Output of a DFT surrogate for materials that may not exist (not calculations)

ML-r2SCAN+rVV10 run on Ni12N3As2 (space group P2/m, monoclinic) finished: bulk modulus = 211 GPa